Formula; Method; n-type Schottky barrier [eV]
W(110) on ZnTiO3(10−14) (ilmenite structure); ML-r2SCAN+rVV10 with HSE06 band edges; 1.2